Rough figures, taken from calculations and perturbed at random

Calculations on the (H_i–O_i) defect complex in monoclinic HfO2 with approximate HSE06 hybrid DFT yield a binding energy for neutral defects (positive if bound) of 2.52 eV. With approximate r2SCAN meta-GGA, we obtain for Cl migration by the vacancy mechanism in HfSiO4 (space group I41/amd) (zircon-type, on O's site, paired with a vacancy of O, charge +1) (remark: At the highest saddle the closed shell isn't the lowest electronic state) an E_m (3D) of 3.72 eV.